amorphous Ge25In22Te53; ML-r2SCAN+rVV10 (remark: a learned potential made the glass); average bond distance 2.799 angstrom
In5Ga6Sn6Pt6 (Cm); ML-r²SCAN; SOC-corrected formation energy -0.37 eV atom⁻¹
AsOF (Cc); ML-r2SCAN+rVV10; elastic stiffness C12 8 GPa
TcSi23O47F (P1); ML-r²SCAN; sub-gap reflectivity R 0.0491